Approximate values from a learned model (not first-principles results):

Calculations on Cd6NiHgTe8 in Cm, no. 8 with ML-GW (G₀W₀@r2SCAN) yield an estimated least direct gap with spin-orbit coupling of 0.84 eV.

Calculations on Na2ThBr4Cl2 in P42/mnm, no. 136 with ML-HSE06 yield an estimated least direct gap with spin-orbit coupling of 5.42 eV.

With ML-HSE06, we obtain for Ra2TeO in R-3m, no. 166 an estimated least direct gap with spin-orbit coupling of 2.26 eV.

With ML-r2SCAN+rVV10, we obtain for Sr(PF6)2 in P1 an estimated least direct gap with spin-orbit coupling of 8.01 eV.

With ML-r2SCAN, we obtain for Na3Mg3IO8 in R-3m, no. 166 an estimated least direct gap with spin-orbit coupling of 2.44 eV.

With ML-HSE06, we obtain for Rb3AlBi2 in Ibam, no. 72 an estimated least direct gap with spin-orbit coupling of 0.28 eV.

With ML-HSE06, we obtain for Mg2Ge12Te11S3 in P-1 an estimated least direct gap with spin-orbit coupling of 0.86 eV.

Calculations on Cs2Hf2SnS6 in C2/m, no. 12 with ML-HSE06 yield an estimated least direct gap with spin-orbit coupling of 2.40 eV.

Calculations on K6AtBr5 in C2/m, no. 12 with ML-HSE06 yield an estimated least direct gap with spin-orbit coupling of 4.31 eV.

Calculations on Ca4PtO6 in R-3c, no. 167 with ML-GW (G₀W₀@r2SCAN) yield an estimated least direct gap with spin-orbit coupling of 4.70 eV.

With ML-r2SCAN+rVV10, we obtain for LiTlCa2O4 in I4/mmm, no. 139 an estimated least direct gap with spin-orbit coupling of 1.84 eV.

With ML-r2SCAN, we obtain for CsNaPbF6 in P42nm, no. 102 an estimated least direct gap with spin-orbit coupling of 4.19 eV.

Calculations on BaAl2Te2Se2 in Cccm, no. 66 with ML-r2SCAN+rVV10 yield an estimated least direct gap with spin-orbit coupling of 2.63 eV.

Calculations on C6H4INS2 in P212121, no. 19 with ML-r2SCAN+rVV10 yield an estimated least direct gap with spin-orbit coupling of 2.23 eV.

With ML-HSE06, we obtain for RaNa10SrNb2P8 in Cc, no. 9 an estimated least direct gap with spin-orbit coupling of 1.95 eV.

Calculations on RhGeTe in P21, no. 4 with ML-r2SCAN yield an estimated least direct gap with spin-orbit coupling of 0.54 eV.